Estimates for ideal, clean interfaces

Calculations on the Zr2InN(0001) [P6_3/mmc]/Nb5Ge3(101) [I4/mcm] interface with surrogate r2SCAN+rVV10 yield an interfacial work of separation of 3.85 J/m².